Estimates from a network trained on simulations for known or invented materials

With an ML model of a dielectric-dependent hybrid+SOC, we obtain for the YLuO3/Pb0.5Sr0.5HfO3 interface (substrate: K0.5Ag0.5TaO3(001)) (remark: this method failed a lab check) a hole barrier from the first layer into the second of -0.23 eV.
With ML-GGA-PBEsol, we obtain for the (01-12) face of cerium cobalt boride (CeCoB4) in P-3m1 a surface energy of 2.23 J/m².
Calculations on Ni2PtSi in I4/mmm with ML-r²SCAN yield an estimated band gap of 0.00 eV.
Calculations on HfNaAsSe in R3m with ML-r²SCAN yield a shear modulus of 36.2 GPa.
Calculations on a neutral missing Sn atom (V(Sn)) in ordered Sn0.75Si0.25 in Pm-3n (Sn-rich conditions) with ML-r²SCAN yield a formation energy of 1.99 eV.
Calculations on the Ga2BaGeS6(10-11) surface in P3 (from the bulk band edges) with ML-HSE yield an ionization energy of 6.76 eV.
With ML-RPBE, we obtain for the (111) face of titanium indium boride (Ti3InB) in Pm-3m an adsorption energy of H by RPBE of -1.06 eV.
With ML-r²SCAN, we obtain for MnZnCuNi3 in Pm a formation energy of -0.14 eV per atom.
Calculations on Sr2Y3SbTe8 in C2/m with ML-r²SCAN+rVV10 yield a static dielectric constant of 19.9.
With ML-r²SCAN, we obtain for Na2PrYSe4 in R-3m a formation energy of -1.97 eV per atom.
Calculations on a Na interstitial (Na(i)) in cesium sodium aluminum hydride (Cs2NaAlH6) in R-3m with ML-HSE (remark: further charges may be stable) yield a transition level above valence band (+1/0) of 3.57 eV.
Calculations on NbTlO2F2 in Cm with ML-HSE yield an estimated band gap of 4.20 eV.
With ML-r²SCAN+rVV10, we obtain for the (001) face of thallium selenide (Tl2Se3) in C2/c a surface energy of 0.30 J/m².
With ML-r²SCAN, we obtain for the Pb26CsSe26F(100) surface in Fm-3m an ionization energy of 4.68 eV.
With ML-r²SCAN+U, we obtain for MnV3O6 in P1 an estimated band gap of 0.52 eV.
Calculations on h-BN monolayer in contact with VN(100) with ML-r²SCAN+rVV10 with HSE06 band edges (remark: this method failed a lab check) yield an electron barrier of 2.41 eV.
Calculations on cobalt iridium fluoride (CoIrF6) in R-3 with ML-HSE yield an electronic permittivity of 2.87.
Calculations on amorphous Al53Si38Ti9 oxide with ML-HSE (remark: a learned potential made the glass) yield an estimated gap with tail states of 4.53 eV.
With ML-r²SCAN+rVV10 with HSE06 band edges, we obtain for TaSi2(10-11) on top of MgPSe3(0001) (remark: this method failed a lab check) an electron barrier of 1.31 eV.
With ML-r²SCAN, we obtain for amorphous Ta22Y78 (remark: a learned potential made the glass) a formation energy of 0.24 eV/atom.
With ML-r²SCAN with HSE06 band edges, we obtain for substitutional Cr on the Al site (Cr(Al)) in ordered Al0.125Ga0.875N in Cm (remark: further charges may be stable) a transition level above valence band (+1/0) of 2.53 eV.
Calculations on IrO2 on 4H-SiC(0001) with ML-r²SCAN with HSE06 band edges (remark: this method failed a lab check) yield an electron barrier of 1.91 eV.
Calculations on the In0.0625Al0.25Ga0.6875N/AlN interface (substrate: Al0.0625Ga0.9375N(0001)) with ML-HSE06+SOC (remark: this method failed a lab check) yield an electron barrier from the first layer into the second of 1.29 eV.
With ML-r²SCAN+rVV10, we obtain for TiAlLaBaO6 in R3 an electron effective mass of 2.19 electron masses.
With ML-r²SCAN+rVV10 with HSE06 band edges, we obtain for CuAu(101)/Ga2O3(010) (β-gallia type) an electron barrier of 1.52 eV.
With ML-r²SCAN+rVV10, we obtain for potassium neptunium selenide (K2NpSe3) in C2/m a formation energy of -1.64 eV per atom.
Calculations on silver chromium fluoride (Ag3CrF7) in Cm with ML-r²SCAN+U yield an estimated band gap of 0.03 eV.
With ML-r²SCAN, we obtain for Ta7PdPbK7O24 in R3m a static dielectric constant of 92.
Calculations on amorphous Ga16Ge44Te40 with ML-r²SCAN+D3 (remark: a learned potential made the glass) yield a formation energy of -0.05 eV/atom.
With ML-r²SCAN, we obtain for palladium antimonide (Pd6Sb7) in R-3 a formation energy of -0.35 eV per atom.
Calculations on amorphous In36Si11As8Se45 with ML-r²SCAN with HSE06's shift (remark: a learned potential made the glass; this method failed a lab check) yield an estimated Tauc gap of 0.92 eV.
With ML-GGA-PBEsol, we obtain for Ag2Ge5Pd in P4/mmm a shear modulus of 16.8 GPa.